Estimated by a model fitted to DFT

ML-predicted r²SCAN+rVV10 run on film of Ba(110) on Nb-terminated NbB2(0001) (remark: this method has passed no lab check, and failed one on pairs that react) finished: interfacial cleavage energy = 1.82 J/m2
ML-predicted r²SCAN+rVV10 run on cubic BaZrO3(110)/tetragonal Cu2HgSiTe4(001) stack finished: work of separation (WoS) = 0.71 J/m2
ML-predicted r²SCAN+rVV10 run on film of Al3Sc(111) on PbWO4(001) (remark: this method failed a lab check: a work of adhesion's change between two substrates) finished: interfacial cleavage energy = 1.09 J/m2
ML-predicted r²SCAN+rVV10 run on orthorhombic Sr3Sn2O7(100)/orthorhombic perovskite KNbO3(010) stack finished: work of separation (WoS) = 0.6 J/m2
ML-predicted r²SCAN+rVV10 run on P-1 CaGe2O5(100) on I-42m Zr3GeO8(001) finished: work of separation (WoS) = 1.23 J/m2
ML-predicted r²SCAN+rVV10 run on P213 RhSi(100) on I4/mcm CuAl2(211) finished: work of separation (WoS) = 2.72 J/m2
ML-predicted r²SCAN+rVV10 run on fcc Cu(111)/tetragonal TaO2(110) stack finished: work of separation (WoS) = 1.5 J/m2
ML-predicted r²SCAN+rVV10 run on cubic Sc3InN(110)/B2 SmRh(111) stack finished: work of separation (WoS) = 2.93 J/m2
ML-predicted r²SCAN+rVV10 run on I4/mmm Y2BiO2(001) on P4/nmm TaMoN(001) finished: work of separation (WoS) = 1.72 J/m2
ML-predicted r²SCAN+rVV10 run on fcc Cu(100)/α-Ga(001) stack finished: work of separation (WoS) = 2.29 J/m2
ML-predicted r²SCAN+rVV10 run on CaCu5-type ThIr5(11-21)/hexagonal Be(10-11) stack finished: work of separation (WoS) = 4.44 J/m2
ML-predicted r²SCAN+rVV10 run on monoclinic NbTe2(20-1)/face-centered cubic Pd(100) stack finished: work of separation (WoS) = 1.86 J/m2
ML-predicted r²SCAN+rVV10 run on orthorhombic TiGe2(010)/cubic BP(110) stack (remark: this method failed a lab check: work of separation) finished: work of separation (WoS) = 2.24 J/m2
ML-predicted r²SCAN+rVV10 run on monoclinic Pd5B2(201)/rhombohedral Ni3C(01-12) stack finished: work of separation (WoS) = 4.09 J/m2
ML-predicted r²SCAN+rVV10 run on film of TiAl(101) on NiSi2(110) (remark: this method has passed no lab check, and failed one on pairs that react) finished: interfacial cleavage energy = 3.1 J/m2
ML-predicted r²SCAN+rVV10 run on cubic LuMg(100)/cementite-type Cr3C(010) stack finished: work of separation (WoS) = 3.84 J/m2